Machine-learning estimates, not calculations

estimated r²SCAN+rVV10 gives trigonal PtSe2(0001) deposited on rhombohedral PtTe(0001) a W_sep of 0.39 J/m^2.

estimated r²SCAN+rVV10 gives hexagonal MnSb(10-10) deposited on orthorhombic RbO(013) (remark: this method failed a lab check: work of separation) a W_sep of 0.35 J/m^2.

estimated r²SCAN+rVV10 gives ferroelectric orthorhombic HfO2(210) deposited on trigonal AlPO4(10-10) a W_sep of 1.7 J/m^2.

estimated r²SCAN+rVV10 gives Pm-3m LaZn(100) on I4/mmm Ba2SnO4(001) (remark: this method failed a lab check: work of separation) a W_sep of 1.21 J/m^2.

estimated r²SCAN+rVV10 gives chalcopyrite MgGeP2(110) deposited on tetragonal AgGaSe2(110) a W_sep of 1.33 J/m^2.

estimated r²SCAN+rVV10 gives TiAl(101) deposited on LaInO3(100) (orthorhombic perovskite structure) (remark: this method failed a lab check: a work of adhesion's change between two substrates) a W_sep of 2.73 J/m^2.

estimated r²SCAN+rVV10 predicts that Pm-3m Pd3Sn(100) on Cmcm Hf3AlN(001) has a W_sep of 4.59 J/m^2.

estimated r²SCAN+rVV10 predicts that I4/mmm Ca4As2O(001) on I4/mmm Ba2PbO4(110) has a W_sep of 1.21 J/m^2.

estimated r²SCAN+rVV10 predicts that Sn(100) deposited on Hf-terminated SrHfO3(010) (orthorhombic perovskite structure) (remark: this method failed a lab check: a work of adhesion's change between two substrates) has a W_sep of 0.71 J/m^2.

estimated r²SCAN+rVV10 predicts that Pm-3m LuMg(111) on Pm-3m TaIr3(111) has a W_sep of 3.95 J/m^2.

estimated r²SCAN+rVV10 predicts that β-FeSi2(010) deposited on rock-salt KH(100) has a W_sep of 0.96 J/m^2.

estimated r²SCAN+rVV10 predicts that fcc Rh(110) deposited on cubic BaO(100) (remark: this method failed a lab check: work of separation) has a W_sep of 1.84 J/m^2.

estimated r²SCAN+rVV10 gives hexagonal CdSe(11-20) deposited on rhombohedral AgScO2(01-12) a W_sep of 0.49 J/m^2.

estimated r²SCAN+rVV10 predicts that bcc V(100) deposited on cubic CsAu(110) (remark: this method failed a lab check: work of separation) has a W_sep of 1.52 J/m^2.

estimated r²SCAN+rVV10 predicts that tetragonal CuAlS2(101) deposited on cubic SrF2(110) has a W_sep of 0.87 J/m^2.

estimated r²SCAN+rVV10 predicts that Fd-3m PrPt2(110) on P-4m2 AlInP2(001) [zincblende (100)] (remark: this method failed a lab check: work of separation) has a W_sep of 2.28 J/m^2.

estimated r²SCAN+rVV10 gives rhombohedral B13C2(01-15) deposited on trigonal Ta2C(01-11) a W_sep of 3.9 J/m^2.

estimated r²SCAN+rVV10 gives B2 ErMg(100) deposited on triclinic HfZrO4(001) [baddeleyite (001)] (remark: this method failed a lab check: work of separation) a W_sep of 3.08 J/m^2.

estimated r²SCAN+rVV10 gives pyrochlore Bi2Ru2O7(111) deposited on cubic Cs2GeF6(111) (remark: this method failed a lab check: work of separation) a W_sep of 0.33 J/m^2.

estimated r²SCAN+rVV10 gives Sc(0001) deposited on Si-terminated CoSi(111) (FeSi structure) (remark: this method has passed no lab check, and failed one on pairs that react) a W_sep of 4.03 J/m^2.

estimated r²SCAN+rVV10 predicts that antiperovskite Ti3AlN(100) deposited on trigonal TiS2(0001) (remark: this method failed a lab check: work of separation) has a W_sep of 2.13 J/m^2.

estimated r²SCAN+rVV10 predicts that C15 ZrW2(100) deposited on tetragonal MgSiAs2(001) (remark: this method failed a lab check: work of separation) has a W_sep of 3.39 J/m^2.

estimated r²SCAN+rVV10 predicts that Fm-3m Pd(111) on P213 RhSi(111) has a W_sep of 3.78 J/m^2.

estimated r²SCAN+rVV10 gives RuAl(110) deposited on B-terminated ScB2(11−21) (aluminium diboride structure) (remark: this method has passed no lab check, and failed one on pairs that react) a W_sep of 4.19 J/m^2.

estimated r²SCAN+rVV10 predicts that rhombohedral Bi3Se4(0001) deposited on trigonal CaI2(0001) (remark: this method failed a lab check: work of separation) has a W_sep of 0.23 J/m^2.

estimated r²SCAN+rVV10 predicts that tetragonal NbAs(101) deposited on cubic MgAg(111) has a W_sep of 1.98 J/m^2.

estimated r²SCAN+rVV10 predicts that orthorhombic NiSi(001) deposited on monoclinic TiO(20-1) has a W_sep of 2.57 J/m^2.

estimated r²SCAN+rVV10 predicts that orthorhombic Pd3S(001) deposited on tetragonal TiGa3(101) has a W_sep of 3.12 J/m^2.

estimated r²SCAN+rVV10 predicts that cubic Fe(100) deposited on monoclinic Ti8Se3(001) has a W_sep of 3.79 J/m^2.

estimated r²SCAN+rVV10 gives C15 MgCu2(100) deposited on cubic BAs(100) (remark: this method failed a lab check: work of separation) a W_sep of 2.08 J/m^2.

estimated r²SCAN+rVV10 gives hexagonal Ru(10-10) deposited on hexagonal NiSb(10-10) a W_sep of 2.75 J/m^2.

estimated r²SCAN+rVV10 predicts that AlB2-type YSi2(10-11) deposited on orthorhombic ScGe(010) has a W_sep of 1.69 J/m^2.